Estimated by a model fitted to DFT

Crystal	Theory	Remark	Work of separation [J/m²]
film of Na(110) on Li3PO4(010)	surrogate r2SCAN+rVV10	this method failed a lab check: a work of adhesion's change between two substrates	0.37
Fd-3m YIr2(110) with an I4/mcm W2B(001) overlayer	surrogate r2SCAN+rVV10	-	5.4
Fd-3m Ge(110) with an Immm Sr2PdO3(001) overlayer	surrogate r2SCAN+rVV10	-	0.57
Pm-3m LaPb3(100) on Pnma NiSi(001)	surrogate r2SCAN+rVV10	-	2.1
P-6m2 MoP(0001) on Pnma SrZnO2(100)	surrogate r2SCAN+rVV10	this method failed a lab check: work of separation	2.05
Pbcn V2C(111) on P4/mmm PdHg(110)	surrogate r2SCAN+rVV10	-	2.92
P4/nmm BaZrN2(001) with a P63mc BeO(10-10) overlayer	surrogate r2SCAN+rVV10	-	1.04
Fm-3m Pb(100) with a Fm-3m TaN(100) overlayer	surrogate r2SCAN+rVV10	-	1.13
F-43m ZnS(100) with a Fm-3m ThSe(100) overlayer	surrogate r2SCAN+rVV10	this method failed a lab check: work of separation	1.05
film of Tl(0001) on B-terminated MoB2(0001)	surrogate r2SCAN+rVV10	this method has passed no lab check, and failed one on pairs that react	1.53
Pm-3m MgAg(110) with an I4/mmm Y2BiO2(001) overlayer	surrogate r2SCAN+rVV10	-	1.86
Pnnm NiSb2(010) with a P4/mmm MnAl(001) overlayer	surrogate r2SCAN+rVV10	-	2.35